Output of a DFT surrogate (not simulated directly).

Calculations on LaAl0.75Y0.25O3/LaGaO3 on KTaO3(001) with an ML model of a dielectric-dependent hybrid + SOC (remark: this method failed a lab check) yield an E$_c$(LaGaO$_3$) - E$_c$(LaAl$_{0.75}$Y$_{0.25}$O$_3$) of -0.70 eV.